Approximate values from a learned model for known or invented materials (not first-principles results).

When Y2AgGe2 (space group P4/mbm) is calculated with ML-r2SCAN meta-GGA, the cohesive energy per atom is 4.51 eV per atom.